Calculated results with some random noise added

[approximate HSE06] monoclinic HfO2 in P21/c, Al on Hf's site next to interstitial Cu: binding energy with pair and constituents neutral = 5.38 eV